Properties predicted by machine learning for real and hypothetical materials (not simulated directly):

| Crystal | Space group | Method | Remark | Result |
|---|---|---|---|---|
| NbSnGaO$_6$ | I-4 | ML-DFT (r2SCAN) | - | electronic contribution to the dielectric constant from r2SCAN 4.83 |
| Ag$_4$La$_{12}$Ba$_3$Se$_{16}$ | P2/c | ML-r2SCAN+rVV10 | - | compression modulus 60 GPa |
| amorphous P0.5Hf0.5O1.37N0.59 on Si | - | ML-r2SCAN with hybrid band edges | a learned potential made the glass; this method failed a lab check | electron barrier height 1.97 eV |
| 82Ga$_2$O$_3$·18P$_2$O$_5$ glass | - | ML-r2SCAN+rVV10 | a learned potential made the glass | volumetric mass density 4.48 g/cm³ |